Surrogate-model predictions for possibly hypothetical materials (not first-principles results):

Task: estimate the ML-r2SCAN, from the Fermi surface result for monoclinic Pd₉Cu₂₇GaAl₃Mn₈ in C2, no. 5.
Answer: average plasma frequency ω_p 4.08 eV

Q: What does ML-r²SCAN give for the (111) surface of NaBaSi in Cmcm?
A: The vacuum work function is 2.29 eV.

Task: estimate the ML-r²SCAN result for tetragonal TiPrGe in P4/nmm, no. 129.
Answer: incompressibility 77 GPa

Task: estimate the ML-r2SCAN+rVV10 with HSE06 band edges result for P42/nmc Zn3P2(100) on P4mm BaTiO3(110), fit 2.
Answer: VBO (Zn₃P₂ relative to BaTiO₃) 3.11 eV

Task: estimate the ML-HSE06 result for a C substitutional on N in triclinic Al₁₁O₁₅N in P1, no. 1 (remark: further charges may be stable).
Answer: E(+/0) - E_VBM 1.61 eV

Q: What does ML-r2SCAN+rVV10 give for Ba2H4C6SO9F2 in P-1?
A: The ΔH_f is -1.53 eV atom⁻¹.

Task: estimate the ML-r2SCAN+D3 result for non-crystalline Ge₀.₃₅Sb₀.₂₂Te₀.₂₉Se₀.₁₄ (remark: a learned potential made the glass).
Answer: energy of formation 0.02 eV atom⁻¹

Task: estimate the ML-r²SCAN result for DyPd7Au4 in P4/mmm.
Answer: shear modulus μ 43.2 GPa

Task: estimate the ML-HSE06 result for a Tb substitutional on Ca in triclinic CaSi₂O₅ (remark: further charges may be stable; 4f levels left out).
Answer: E(+/0) - E_VBM 6.21 eV

Q: What does ML-r²SCAN give for rhombohedral NbScMg₂O₆ in R3, no. 146?
A: The isotropic average of the lattice thermal conductivity tensor at 300 K without isotopic disorder (phonon Boltzmann equation, r2SCAN meta-GGA) is 8.1 W m-1 K-1.

Q: What does ML-HSE06 give for the (0 1 0) facet of monoclinic strontium metavanadate in P2₁/c, no. 14 (from the bulk band edges)?
A: The ionization potential is 7.97 eV.

Task: estimate the ML-r²SCAN result for a Nb₅Sb₄/Ge(111) Schottky junction.
Answer: specific interface energy γ_i 0.83 J/m^2

Task: estimate the ML-r²SCAN result for non-crystalline Ta₀.₇₄Si₀.₂Y₀.₀₆O₂.₃₄ (remark: a learned potential made the glass).
Answer: energy of formation -2.95 eV atom⁻¹

Task: estimate the ML-r2SCAN+rVV10 result for tetragonal Bi₂Ti₂SeS₆ in I4₁/a, no. 88 (remark: without LO-TO splitting).
Answer: highest phonon wavenumber at q = 0 (without LO–TO splitting) 373 cm-1

Q: What does ML-r2SCANh give for Ni2Ti3O8 in C2/m?
A: The electronic dielectric constant is 5.13.

Task: estimate the ML-r²SCAN result for cubic Sn₅Zn₆Be₄O₂₀ in Fd3̄m, no. 227.
Answer: shear modulus μ 80 GPa

Task: estimate the ML-r2SCAN with HSE06 band edges result for a RhSn₂/AlGaN₂(0001̄) Schottky junction (remark: this method failed a lab check).
Answer: Schottky barrier to the conduction band 2.63 eV

Task: estimate the ML-r²SCAN result for non-crystalline SiLaOxNy (Si:La = 57:43, O:N = 72:28) (remark: a learned potential made the glass).
Answer: estimated gap with tail states 3.33 eV

Task: estimate the ML-r²SCAN result for amorphous Co74Y21W5 (remark: a learned potential made the glass).
Answer: formation energy E_f 0.08 eV atom⁻¹

Q: What does ML-RPBE give for the (1 0 0) facet of monoclinic Bi₂Pt₈Sb in C2/m, no. 12?
A: The RPBE ΔE_ads(*O) is 1.83 eV.

Task: estimate the ML-r²SCAN result for the (112̄0) facet of trigonal GaIn₅Pt₃Rb in P3m1, no. 156.
Answer: vacuum work function 3.81 eV

Q: What does ML-r2SCAN+rVV10 give for Nb(110) on B-ended ScB2(11−21) (aluminium diboride structure) (remark: this method failed a lab check)?
A: The interfacial work of separation is 5.24 J/m^2.

Q: What does ML-r2SCAN with HSE06 band edges give for a Ho substitutional on Sr in monoclinic Be₂SrS₃ in Cc, no. 9 (under the most favorable growth conditions for the defect) (remark: further charges may be stable)?
A: The formation energy (E_F = E_g/2) is 0.47 eV.

Q: What does ML-r2SCAN+rVV10 with HSE06 band edges give for P3̄m1 ZrSe₂(0001)/P4̄m2 AlInAs₂(001) [zincblende (100)]?
A: The VBO (ZrSe₂ relative to AlInAs₂) is -0.47 eV.